orthorhombic CaSnTeS (space group Pbam) by ML-r²SCAN+rVV10 => shear modulus 21.4 GPa
trigonal La3HfTi2ZnRu7 (space group P-3m1) by ML-DFT (r2SCAN) => shear modulus 45.0 GPa